AuCaGa4(010) slab (Cmcm, orthorhombic) by ML-r²SCAN → work function φ 4.27 eV
K8IrRu3C8 (P-3m1), (11-21) surface by ML-GGA-PBEsol → work function φ 2.21 eV